Estimates for ideal, clean interfaces

Crystal & Theory & Remark & Work of separation W$_{sep}$ [J m-2] \\
\hline
Cmcm BaPd(010) on Cmcm TaB(111) & estimated r2SCAN+rVV10 & - & 1.5 \\
rhombohedral molybdenum diboride (10$\bar{1}$4) grown on hexagonal niobium diselenide (0001) & estimated r2SCAN+rVV10 & - & 1.2 \\
Fm-3m Al(110) on P63/mmc Cr2AlC(0001) & estimated r2SCAN+rVV10 & - & 4.3 \\
orthorhombic SrCaSn (001) grown on hexagonal tungsten diselenide (0001) & estimated r2SCAN+rVV10 & - & 0.6 \\
cubic PtIn$_{2}$ (111) grown on hexagonal dihafnium sulfide (10$\bar{1}$0) & estimated r2SCAN+rVV10 & - & 1.7 \\
Rh(001) on N-ended MoN(11−20) (δ-MoN structure) & estimated r2SCAN+rVV10 & this method has passed no lab check, and failed one on pairs that react & 2.8 \\
Cmcm CaAg(010) on Im-3m Fe(110) & estimated r2SCAN+rVV10 & - & 2.3 \\
cubic NdZn (110) grown on cubic lutetium titanate (110) & estimated r2SCAN+rVV10 & this method failed a lab check: work of separation & 1.3 \\